Estimates for ideal, clean interfaces

Task: estimate the ML-estimated r²SCAN+rVV10 result for rhombohedral Ni3Se2(10-11) covered by face-centered cubic Pt(110).
Answer: work of interfacial separation 2.41 J m-2

Q: What does ML-estimated r²SCAN+rVV10 give for rhombohedral TlBiS2(0001) covered by trigonal Ta2C(0001) (remark: this method failed a lab check: work of separation)?
A: The work of interfacial separation is 0.84 J m-2.

Task: estimate the ML-estimated r²SCAN+rVV10 result for cubic SrF2(111) covered by tetragonal FePt(001) (remark: this method failed a lab check: work of separation).
Answer: work of interfacial separation 0.61 J m-2

Q: What does ML-estimated r²SCAN+rVV10 give for Fm-3m Ir(110) on Im-3m V(100)?
A: The work of interfacial separation is 6.29 J m-2.

Q: What does ML-estimated r²SCAN+rVV10 give for ReO3-type ScF3(110) covered by tetragonal ZnGeP2(101)?
A: The work of interfacial separation is 0.53 J m-2.

Q: What does ML-estimated r²SCAN+rVV10 give for CuPd(110) bonded to α-MoB-structured MoB(112) (remark: this method has passed no lab check, and failed one on pairs that react)?
A: The work of separation (WoS) is 3.87 J m-2.

Task: estimate the ML-estimated r²SCAN+rVV10 result for orthorhombic GdScO3(001) covered by cubic KHgF3(110).
Answer: work of interfacial separation 2.31 J m-2

Q: What does ML-estimated r²SCAN+rVV10 give for monoclinic TaAs2(20-1) covered by tetragonal Ta3B2(111)?
A: The work of interfacial separation is 3.77 J m-2.

Q: What does ML-estimated r²SCAN+rVV10 give for Al(001) on VSi-ended V3Si(001) (A15 structure) (remark: this method has passed no lab check, and failed one on pairs that react)?
A: The work of separation (WoS) is 3.19 J m-2.

Q: What does ML-estimated r²SCAN+rVV10 give for P4/nmm TaMoN(001) on Cmcm TiSi2(001)?
A: The work of interfacial separation is 1.78 J m-2.

Task: estimate the ML-estimated r²SCAN+rVV10 result for rhombohedral ZnTiO3(0001) covered by cubic KCl(100).
Answer: work of interfacial separation 0.68 J m-2

Task: estimate the ML-estimated r²SCAN+rVV10 result for Fm-3m NiSi2(110) on R-3m LiPb(11-20).
Answer: work of interfacial separation 1.13 J m-2

Task: estimate the ML-estimated r²SCAN+rVV10 result for cubic ZnTe(110) covered by tetragonal NbAs(001) (remark: this method failed a lab check: work of separation).
Answer: work of interfacial separation 2.09 J m-2

Task: estimate the ML-estimated r²SCAN+rVV10 result for cubic MgRh2O4(111) covered by hexagonal Ti(0001) (remark: this method failed a lab check: work of separation).
Answer: work of interfacial separation 4.84 J m-2

Q: What does ML-estimated r²SCAN+rVV10 give for cubic GaSb(110) covered by cubic CuI(110)?
A: The work of interfacial separation is 0.79 J m-2.

Q: What does ML-estimated r²SCAN+rVV10 give for rhombohedral LiPb(11-20) covered by cubic LaNi2(110)?
A: The work of interfacial separation is 1.62 J m-2.

Q: What does ML-estimated r²SCAN+rVV10 give for cubic Si(110) covered by pyrite-type PdSb2(100) (remark: this method failed a lab check: work of separation)?
A: The work of interfacial separation is 1.85 J m-2.

Q: What does ML-estimated r²SCAN+rVV10 give for hexagonal CaAgAs(10-10) covered by L21 Co2MnSn(111) (remark: this method failed a lab check: work of separation)?
A: The work of interfacial separation is 3 J m-2.

Task: estimate the ML-estimated r²SCAN+rVV10 result for Fm-3m MgS(100) on Fd-3m MgAl2O4(100).
Answer: work of interfacial separation 1.3 J m-2

Task: estimate the ML-estimated r²SCAN+rVV10 result for Pm-3n Nb3Sn(100) on P63/mmc Sr(0001).
Answer: work of interfacial separation 1.84 J m-2

Task: estimate the ML-estimated r²SCAN+rVV10 result for tetragonal CdAs2(100) covered by rhombohedral Tl2O(0001).
Answer: work of interfacial separation 0.51 J m-2

Q: What does ML-estimated r²SCAN+rVV10 give for cubic Li2S(111) covered by orthorhombic WTe2(001) (remark: this method failed a lab check: work of separation)?
A: The work of interfacial separation is 0.28 J m-2.

Task: estimate the ML-estimated r²SCAN+rVV10 result for tetragonal SrGa4(112) covered by cubic TiN(100).
Answer: work of interfacial separation 1.21 J m-2

Q: What does ML-estimated r²SCAN+rVV10 give for cubic NbN(100) covered by Cu3Au-type NbIr3(110)?
A: The work of interfacial separation is 3.59 J m-2.